Values estimated by a neural network for known or invented materials (not simulated directly):

## Ni3Mo on amorphous Al2O3 with 4.5 O/nm² between them
ML-r2SCAN results
remark: a learned potential made the glass
work per unit area to separate the interface without relaxation: 2.13 J/m^2